Rough figures, taken from calculations and perturbed at random.

Approximate r²SCAN+rVV10 with HSE06 band edges puts the n-SBH for CrB(010) deposited on GaAs(100) (remark: this method failed a lab check: a barrier's change between two metals on one substrate) at about 0.8 eV.
The n-SBH that approximate r²SCAN+rVV10 with HSE06 band edges assigns to the Si-terminated La₂SiO₅(010)–Cr(110) interface (remark: the interface didn't stay intact) is about 2.3 eV.
Using approximate r²SCAN+rVV10 with HSE06 band edges, we find that the n-SBH for Pd₃S(111) deposited on cubic SrZrO₃(100) (remark: this method failed a lab check: a barrier's change between two metals on one substrate) is 3.13 eV.
Evaluating the n-SBH for Cu3Au(111) on Si3N4(0001) (β-silicon nitride structure) with approximate r²SCAN+rVV10 with HSE06 band edges gives about 4.18 eV.
For reference, the approximate r²SCAN with HSE06 band edges n-SBH for TaPd2 on β-Ga2O3(001) (remark: this method failed its lab check) is about -0.01 eV.
System: a film of Ca₅Ag₃ on Ge(111) (remark: this method failed its lab check); functional: approximate r²SCAN with HSE06 band edges; n-SBH: about 0.3 eV.
The value we adopt for the approximate r²SCAN with HSE06 band edges n-SBH of a film of TaB₂ on InAlP₂(001) (remark: this method failed a lab check: a barrier's change between two contacts on one III–V crystal; this method failed a lab check: a barrier's change between two nitrides or other such compounds on Si or Ge) is 1.11 eV.
Q: What is the approximate r²SCAN+rVV10 with HSE06 band edges n-SBH for Fm-3m TaC(100) on Pnma YScO3(001) (remark: this method failed a lab check: a barrier's change between two metals on one substrate)? A: 2.9 eV.
Q: What is the approximate r²SCAN with HSE06 band edges n-SBH for a film of Re on ZnSe(110) (remark: this method failed a lab check: a barrier's change between two contacts on one III–V crystal; this method failed a lab check: a barrier's change between two nitrides or other such compounds on Si or Ge)? A: 0.5 eV.
The predicted n-SBH for a film of α-FeSi₂ on β-Ga₂O₃(100) (remark: this method failed its lab check), using approximate r²SCAN with HSE06 band edges, is about 0.07 eV.
At the approximate r²SCAN with hybrid band edges level, the conduction band lineup (Ta₀.₈Nb₀.₂O₂.₅ measured from GaN) for the GaN–a-Ta₀.₈Nb₀.₂O₂.₅ interface (remark: a learned potential made the glass; this method failed a lab check: barrier for electrons) is 1.0 eV.
The approximate r²SCAN with HSE06 band edges value of the n-SBH for a film of Lu₃Si₅ on Si(110) (remark: this method failed its lab check) is about 0.64 eV.
Based on approximate r²SCAN with HSE06 band edges, the n-SBH for a film of Pd₅B₂ on Si(111) (remark: this method failed its lab check) is estimated at 0.95 eV.
The approximate r²SCAN with HSE06 band edges result for the n-SBH of a film of FeB₄ on In₂AsP(001) (remark: this method failed its lab check) is about -0.26 eV.
In the case of the GaN–a-La₂Si₂O₇ interface (remark: a learned potential made the glass; this method failed a lab check: barrier for electrons), the conduction band lineup (La₂Si₂O₇ measured from GaN) from approximate r²SCAN with hybrid band edges is about 2.3 eV.
